These calculated values have been blurred a little, so none is exact.

If approximate HSE06 + spin-orbit coupling is used for the GaN/In0.125Al0.25Ga0.625N heterojunction, pseudomorphic on In0.125Ga0.875N(0001) (remark: this method failed a lab check: barrier for holes), the resulting valence band offset (GaN relative to In0.125Al0.25Ga0.625N) is about 0.16 eV.
For interfacial Mn occupying Ga or In lattice sites in the In0.5Ga0.5As/InP(001) heterostructure (1.43×10¹⁴/cm²), the approximate r²SCAN ΔE_seg (In0.5Ga0.5As bulk → interface) is about 0.06 eV.
The approximate HSE data give the complex binding energy (neutral defects, positive means attraction) for substitutional S adjacent to substitutional Se (SSi–SeSi) in silicon (Si) as about 2.14 eV.
This section concerns the In0.125Ga0.875As/ZnS0.625Se0.125Te0.25 heterojunction, pseudomorphic on GaAs(110), whose valence band offset (In0.125Ga0.875As relative to ZnS0.625Se0.125Te0.25) in approximate HSE06 + spin-orbit coupling is about 0.83 eV.
Approximate r²SCAN puts the upper limit on E_mig for 3D diffusion for diffusion of interstitial Mn in germania (GeO2) (P42/mnm, No. 136, rutile, 3+ charge state, unpaired electrons: 4) at about 1.90 eV.
For Sr on the La site adjacent to Sr on the La site (SrLa–SrLa) in A-type lanthana (remark: the host may rearrange around Sr_La–Sr_La(0)), approximate HSE gives the metastable (-1/0) defect level below the bottom of the conduction band as 3.3 eV.
In the case of diffusion of interstitial Cl in calcium fluoride (CaF2) (Fm-3m, No. 225, fluorite-type, 1+ charge state), the migration barrier in all three dimensions from approximate HSE is about 1.16 eV.
For Nb on the Ti site adjacent to a Ti monovacancy (NbTi–VTi) in antiferrodistortive STO (remark: sensitive to the host's soft mode; the perfect host can distort, which the reference lacks; the host may rearrange around Nb_Ti–v_Ti(0); Nb_Ti–v_Ti can rearrange into a lower defect; the host may rearrange around v_Ti(0); v_Ti can rearrange into a lower defect), approximate HSE gives the complex binding energy (neutral defects, positive means attraction) as about 2.08 eV.
[approximate r²SCAN] The lowest energy found relative to the nearest-neighbour configuration for defects 5.08 Å apart in charge state +4 for Hf on the In site adjacent to Mo on the In site (HfIn–MoIn) in bixbyite indium(III) oxide (Ia-3, No. 206) (remark: Hf_In–Mo_In(+4) may not be converged) is -0.23 eV.
